# Approximate values from a learned model for materials that may not exist

formula  space group  theory  remark  result
Zn16Sn7TiO32  P21/c, monoclinic  ML-r2SCANh  -  formation energy per atom -1.79 eV per atom
stack with a mixed oxide of technetium (75%) and indium (25%) between amorphous SiO2 and amorphous HfO2  -  ML-r²SCAN  a learned potential made the glass; this method failed a lab check; the HfO2 is largely crystalline  shift in threshold voltage -0.183 V